Machine-learning estimates, not calculations

{"compound": "TiC(100)/BaHfN2(001) stack", "method": "surrogate r2SCAN+rVV10", "remark": "this method failed a lab check: work of separation", "work of separation per unit area [J/m²]": 1.16}
{"compound": "Os(0001) on ZrC(001) (rock salt structure)", "method": "surrogate r2SCAN+rVV10", "remark": "this method has passed no lab check, and failed one on pairs that react", "interface separation energy [J/m²]": 3.41}
{"compound": "Cmcm Pd3Te2(010) on Fd-3m C(100)", "method": "surrogate r2SCAN+rVV10", "remark": "this method failed a lab check: work of separation", "work of separation per unit area [J/m²]": 2.96}
{"compound": "VRh3(111)/LaZn5(0001) stack", "method": "surrogate r2SCAN+rVV10", "work of separation per unit area [J/m²]": 4.09}
{"compound": "monoclinic Ga2O3(100)/AgBr(110) stack", "method": "surrogate r2SCAN+rVV10", "work of separation per unit area [J/m²]": 0.49}
{"compound": "CrB(021)/TmAu(100) stack", "method": "surrogate r2SCAN+rVV10", "work of separation per unit area [J/m²]": 4.18}
{"compound": "P63/mmc MoSe2(0001) on Fm-3m CrN(100)", "method": "surrogate r2SCAN+rVV10", "work of separation per unit area [J/m²]": 0.72}
{"compound": "YPd3(110)/HgCdTe2(100) [zincblende (110)] stack", "method": "surrogate r2SCAN+rVV10", "remark": "this method failed a lab check: work of separation", "work of separation per unit area [J/m²]": 1.87}
{"compound": "Cu2ZnGeTe4(100)/MgSiAs2(101) stack", "method": "surrogate r2SCAN+rVV10", "work of separation per unit area [J/m²]": 1.01}
{"compound": "Ni(111) deposited on HfSiO4(101)", "method": "surrogate r2SCAN+rVV10", "remark": "this method failed a lab check: a work of adhesion's change between two substrates", "interface separation energy [J/m²]": 1.46}
{"compound": "TiB(001)/Ga2Te5(121) stack", "method": "surrogate r2SCAN+rVV10", "remark": "this method failed a lab check: work of separation", "work of separation per unit area [J/m²]": 2.58}
{"compound": "VRh3(100)/SrBi2Ta2O9(100) stack", "method": "surrogate r2SCAN+rVV10", "remark": "this method failed a lab check: work of separation", "work of separation per unit area [J/m²]": 3.34}